Predictions of a model fitted to DFT for known or invented materials (not calculations).

According to ML-r²SCAN, YMn2Pd9 (Pmmm) has a formation energy per atom of -0.5 eV/atom.
At the ML-r2SCAN+rVV10 level, Sc2OsRh (Fm-3m) shows a formation energy per atom of -0.8 eV/atom.